Predictions of a model fitted to DFT for known or invented materials (not calculations)

Calculations on C11H15MnN3O5 in P-1 with ML-r2SCAN+rVV10 yield an energy of the next same-spin conduction band above the lowest conduction band of 0.11 eV. With ML-r²SCAN, we obtain for monoclinic ZrCuTe₂Mo₂F₁₈ in P2₁ an energy of the next same-spin conduction band above the lowest conduction band of 0.02 eV.